A fitted model's guesses for known or invented materials (not calculations)

When β-Al1.5In0.25Ga0.25O3/β-Al0.75Ga1.25O3 on β-AlGaO3(001) is calculated with an ML model of a dielectric-dependent hybrid + spin-orbit coupling (remark: this method failed a lab check), the band offset VBM(first layer) − VBM(second layer) is -0.18 eV.

When the Ca$_{0.5}$Pb$_{0.5}$HfO$_{3}$/NaNbO$_{3}$ heterojunction on Ba$_{0.5}$Pb$_{0.5}$ZrO$_{3}$(001) is calculated with an ML model of a dielectric-dependent hybrid + spin-orbit coupling (remark: this method failed a lab check), the band offset VBM(first layer) − VBM(second layer) is 0.49 eV.

We ran an ML model of a dielectric-dependent hybrid + spin-orbit coupling on the LaAl$_{0.5}$Sc$_{0.5}$O$_{3}$/BaTi$_{0.25}$Ge$_{0.75}$O$_{3}$ heterojunction on PbHfO$_{3}$(001) (remark: this method failed a lab check) and found that its band offset VBM(first layer) − VBM(second layer) is -0.22 eV.

When the β-Ga$_{2}$O$_{3}$/β-AlIn$_{0.25}$Ga$_{0.75}$O$_{3}$ heterojunction on β-Al$_{0.5}$Ga$_{1.5}$O$_{3}$($\bar{2}$01) is calculated with an ML model of a dielectric-dependent hybrid + spin-orbit coupling (remark: this method failed a lab check), the band offset VBM(first layer) − VBM(second layer) is 0.02 eV.